{"formula": "Cs4Zn2SnSi", "sg": "P2/c", "xc": "ML-r²SCAN", "electron effective mass [m_e]": 0.73}
{"formula": "BaLa2Se4", "sg": "Pbcn", "xc": "ML-r2SCAN+rVV10", "electron effective mass [m_e]": 0.64}